Estimates, from a fitted model

The ML-estimated volume per atom of FePtCa2O6 (room temperature) is 10.9 Å³.